# Output of a DFT surrogate for materials that may not exist (not calculations)

We ran ML-HSE06+SOC on the In0.5Ga0.5As0.5P0.5/AlP heterojunction grown on GaAs(001) (remark: this method failed a lab check) and found that its valence-band offset (In0.5Ga0.5As0.5P0.5 minus AlP) is 0.8 eV.

We ran ML-HSE06+SOC on the GaSb/In0.125Al0.6875Ga0.1875Sb heterojunction grown on InP(001) (remark: this method failed a lab check) and found that its valence-band offset (GaSb minus In0.125Al0.6875Ga0.1875Sb) is 0.3 eV.

When the Ga0.5625In0.4375Sb/Ga0.25In0.75As heterojunction grown on GaSb(001) is calculated with ML-HSE06+SOC (remark: this method failed a lab check), the valence-band offset (In0.4375Ga0.5625Sb minus In0.75Ga0.25As) is 0.6 eV.

We ran ML-HSE06+SOC on In0.3125Ga0.6875As/In0.25Ga0.75As on InP(001) (remark: this method failed a lab check) and found that its valence-band offset (In0.3125Ga0.6875As minus In0.25Ga0.75As) is 0.0 eV.